Calculated results with some random noise added

{"compound": "m-HfO2", "system": "defect pair of a C-for-O substitution and an In-for-Hf substitution", "method": "approximate HSE06", "charge-state transition level (0/-3) referenced to the VBM [eV]": 3.89}
{"compound": "HfZrO4", "space_group": "Pc", "system": "Mg on Hf's site next to Sc on Hf's site, an ordered alloy", "method": "approximate HSE06", "remark": "the host may rearrange around Mg_Hf–Sc_Hf(+1); the host may rearrange around Mg_Hf–Sc_Hf(0)", "charge-state transition level (+1/0) referenced to the VBM [eV]": 0.5}